# Machine-learning estimates for known or invented materials

| Compound | Method | Remark | Result |
|---|---|---|---|
| amorphous Ge36As13Sb7Se44 | ML-r²SCAN+D3 | a learned potential made the glass | predicted E_g (without band tails) 1.36 eV |
| amorphous As17Sb14S69 | ML-r²SCAN+D3 | a learned potential made the glass | predicted E_g (without band tails) 1.78 eV |
| amorphous Ge44Si14Te42 | ML-HSE06 | a learned potential made the glass | predicted E_g (without band tails) 1.37 eV |
| amorphous Al11Sb5Se73S11 | ML-r²SCAN+D3 | a learned potential made the glass | predicted E_g (without band tails) 1.39 eV |
| amorphous Al0.71Sc0.29O0.797N0.468 | ML-HSE06 | a learned potential made the glass | predicted band gap including tail states 3.88 eV |
| amorphous Ge43Se28S29 | ML-HSE06 | a learned potential made the glass | predicted E_g (without band tails) 2.23 eV |
| amorphous Ge21Si9Sb15Se6S49 | ML-r²SCAN+D3 | a learned potential made the glass | predicted E_g (without band tails) 1.82 eV |
| amorphous Ge10Te90 (at.%) | ML-HSE06 | a learned potential made the glass | predicted E_g (without band tails) 1.17 eV |
| amorphous (SiO2)0.773(Ta2O5)0.16(La2O3)0.067 | ML-HSE06 | a learned potential made the glass | predicted band gap including tail states 5.28 eV |
| amorphous Ge24Si5S39Te32 | ML-HSE06 | a learned potential made the glass | predicted E_g (without band tails) 1.87 eV |
| amorphous Si0.53Al0.36Y0.11O1.489N0.184 | ML-HSE06 | a learned potential made the glass | predicted band gap including tail states 4.91 eV |
| amorphous Ga18Ge31Si13Se31S7 | ML-HSE06 | a learned potential made the glass | predicted E_g (without band tails) 1.88 eV |
| amorphous (Ga2O3)0.9(La2O3)0.1 | ML-HSE06 | a learned potential made the glass | predicted band gap including tail states 4.29 eV |
| amorphous Si61Ti24Ta15 oxide | ML-r2SCAN | a learned potential made the glass | predicted band gap including tail states 3.51 eV |
| amorphous Si0.59Ta0.29Sc0.12O1.516N0.379 | ML-HSE06 | a learned potential made the glass | predicted band gap including tail states 3.89 eV |
| amorphous Si0.62Ta0.38O1.512N0.452 | ML-r2SCAN | a learned potential made the glass | predicted band gap including tail states 2.59 eV |